Approximate values from a learned model for possibly hypothetical materials (not calculations):

A manganese-for-zinc substitution in ZnO (space group P6$_{3}$mc, hexagonal) was studied in ML-r2SCAN with HSE06 band edges (remark: further charges may be stable), where its charge-state transition level (1+/0) referenced to the VBM equals 1.27 eV. Mg on Lu's site in Lu5GaS9 (space group P-1) was studied in ML-r2SCAN with HSE06 band edges (remark: further charges may be stable), where its charge-state transition level (1+/0) referenced to the VBM equals 0.29 eV. Hydrogen in an interstitial position in Ta$_{2}$Cr$_{14}$Te$_{7}$O$_{47}$ (space group P321, trigonal) was studied in ML-r2SCAN with HSE06 band edges (remark: further charges may be stable), where its charge-state transition level (1+/0) referenced to the VBM equals 2.31 eV. A potassium self-interstitial in KScTe$_{2}$ (space group I4/mcm, tetragonal) was studied in ML-r2SCAN+rVV10 with HSE06 band edges (remark: further charges may be stable), where its charge-state transition level (1+/0) referenced to the VBM equals 1.80 eV. A lanthanum self-interstitial in LaSeF (space group P2$_{1}$/c, monoclinic) was studied in ML-HSE06 (remark: further charges may be stable), where its charge-state transition level (1+/0) referenced to the VBM equals 2.64 eV. Li on Cd's site in CdGeAs2 (space group I-42d) was studied in ML-r2SCAN+rVV10 with HSE06 band edges (remark: further charges may be stable), where its charge-state transition level (1+/0) referenced to the VBM equals 0.01 eV. Within ML-DD-RSH-CAM, F on Te's site in SnTe (space group I4/m) (remark: further charges may be stable) is found to have a charge-state transition level (1+/0) referenced to the VBM of 0.61 eV. A selenium vacancy defect in Cu$_{2}$Au$_{2}$SiSe$_{4}$ (space group I222, orthorhombic) was studied in ML-r2SCAN with HSE06 band edges (remark: further charges may be stable), where its charge-state transition level (1+/0) referenced to the VBM equals 0.17 eV. Within ML-HSE06, P on O's site in CdGeO3·H2O (space group Pnma) (remark: further charges may be stable) is found to have a charge-state transition level (1+/0) referenced to the VBM of 2.70 eV. Within ML-HSE06, a sulfur-for-phosphorus substitution in BaGe$_{2}$P$_{2}$ (space group P4$_{2}$mc, tetragonal) (remark: further charges may be stable) is found to have a charge-state transition level (1+/0) referenced to the VBM of 1.21 eV. Cr on Cu's site in Cu2ZnSiTe4 (space group I-42m) was studied in ML-r2SCAN+rVV10 with HSE06 band edges (remark: further charges may be stable), where its charge-state transition level (1+/0) referenced to the VBM equals 0.32 eV. Within ML-r2SCAN+rVV10 with HSE06 band edges, Sc on As's site in ScAs (space group P63mc) (remark: further charges may be stable) is found to have a charge-state transition level (1+/0) referenced to the VBM of 0.66 eV.